Sc$_2$Zn$_4$AgLiO$_8$ in P6$_3$/mmc by ML-r²SCAN → isotopically pure average lattice thermal conductivity at 300 K (r2SCAN, BTE) 11.4 W m⁻¹ K⁻¹
SrSb$_2$F$_{12}$ (1$\bar{1}$1) surface in P$\bar{1}$, from the bulk band edges by ML-HSE → IP 11.99 eV
Ga$_2$In$_2$Ag$_7$ in C2/m, neutral In-site vacancy, indium chemical potential at its upper limit by ML-r²SCAN → defect formation energy 0.66 eV
MnTi$_5$N$_5$ in Pmm2 by ML-r²SCAN → elastic shear modulus 161 GPa
ZrRh$_3$(111)/PrSF(001) junction by ML-r2SCAN+rVV10 (remark: this method failed a lab check) → work of separation W$_{sep}$ 2.24 J m-2
monolayer MoSSe (S side down) on As(01-12) by ML-r2SCAN+rVV10 with HSE06 band edges (remark: this method failed a lab check) → n-type Schottky barrier 0.28 eV
a-S$_5$Ga$_7$Se$_{45}$Te$_{43}$ by an ML model of a learned potential → ρ 4.96 g/cm³
Cd$_3$W/a-ZrO$_2$ by ML-r²SCAN (remark: a learned potential made the glass; this method failed a lab check) → effective work function (EWF) 3.90 eV
amorphous 72.6TiO$_2$–12.7Bi$_2$O$_3$–7.6Al$_2$O$_3$–7Ta$_2$O$_5$ (mol%) by ML-r²SCAN (remark: a learned potential made the glass) → zero-frequency dielectric constant 26.2
In$_3$TiPS$_4$O in P2$_1$ by ML-r2SCAN+D4 → elastic shear modulus 15.1 GPa
ScNi2 on AlGaAs2(001) by ML-r²SCAN → γ$_{int}$ 0.23 J m-2
Nb15CdB16 in Cmm2, (001) surface by ML-r²SCAN → surface energy σ 2.86 J m-2